Estimates from a network trained on simulations for real and hypothetical materials (not first-principles results):

When Er2Nb2GaGeBi2 (P63/mmc) is calculated with ML-r²SCAN, the plasma frequency ω_p is 2.34 eV.

When TiCu₃Hg₂Te₄Se (No. 160) is calculated with ML-r²SCAN+rVV10, the plasma frequency ω_p is 1.62 eV.